Machine-learning estimates, not calculations

## carbon (space group #227), (Sb_C–S_C) defect complex
estimated hybrid DFT (HSE06) results
remark: shallow levels aren't counted
trap level Et − Ev (3+/2+): 0.96 eV

## monoclinic hafnium oxide (space group #14), (F_O–Be_Hf) defect complex
estimated hybrid DFT (HSE06) results
remark: shallow levels aren't counted
trap level Et − Ev (+/−): 1.13 eV

## quartz (silica) (space group #154), (Na_i–F_i) defect complex
ML-predicted hybrid DFT (HSE06) results
remark: shallow levels aren't counted
trap level Et − Ev (+/0): 0.89 eV

## baddeleyite (zirconia), (Mn_i–La_Zr) defect complex
ML-estimated hybrid DFT (HSE06) results
remark: shallow levels aren't counted
trap level Et − Ev (+/0): 2.9 eV

## 4H-silicon carbide, (Te_Si–F_C) defect complex
estimated hybrid DFT (HSE06) results
remark: shallow levels aren't counted
trap level Et − Ev (3+/2+): 1.33 eV

## corundum (alumina), (F_O–Be_Al) defect complex
surrogate hybrid DFT (HSE06) results
remark: shallow levels aren't counted
trap level Et − Ev (2+/+): 0.39 eV